Neither calculated nor measured, every value below is a machine-learned model's estimate of what the named method would find. Some random noise has been added.

Method: ML-predicted HSE06; property: neutral-pair binding energy (positive when the pair is more stable than its separate neutral parts); structure: bulk 2H-MoS2 with a single Au interstitial sitting right next to a single Mo vacancy; value: about 2.7 eV.
Evaluating the work of separation (relaxed separated slabs minus the joined interface, per unit area, with the impurity on its preferred side) for an overlayer of TiAl(101) on Ti-ended Ti5Si3(10-11) (Mn5Si3 structure) with 13.1 O atoms per square nanometre at the buried interface (remark: this method has passed no lab check, and failed one on pairs that react) with ML-predicted r2SCAN+rVV10 gives 2.58 J/m².
ML-predicted HSE06 predicts the pair binding energy for a pair of adjacent defects in HfZrO4 comprising the Ca-on-Hf substitution and a single Ti interstitial (remark: all defects neutral) to be 6.8 eV.
The ML-predicted HSE06 prediction for the complex binding energy (sum of the two neutral formation energies minus that of the neutral pair) of the nearest-neighbour configuration of Mg at a site normally held by Sr and a vacant Ti site in SrTiO3 is 0.93 eV.
[ML-predicted HSE06] The binding energy (separated minus paired, all defects neutral) for a single Ni interstitial and one C atom in place of a host Si atom in adjacent positions in the silicon lattice is about 0.05 eV.
When a defect pair in zinc-blende AlAs with the W-on-Al substitution next to an interstitial Fe atom is treated with ML-predicted HSE06, the neutral-pair binding energy (positive when the pair is more stable than its separate neutral parts) is 2.1 eV.
In the case of an interstitial Mo atom attached to a complex of one vacancy and four Se on adjoining lattice sites in Si, the attachment energy (one extra neutral interstitial joining a neutral cluster, positive if bound) from ML-predicted HSE06 is -0.01 eV.
Question: For Cd on Ge(001) with an extra Ag atom between lattice sites at the interface (remark: an idealized interface), what is the dopant segregation energy in ML-predicted r2SCAN? Answer: -2.2 eV.
